Machine-learning estimates, not calculations

Crystal & Theory & Remark & Work of separation [J/m²] \\
\hline
film of Pt(001) on Mo2N(001) (anti-anatase type) & surrogate r²SCAN+rVV10 & this method has passed no lab check, and failed one on pairs that react & 4.2 \\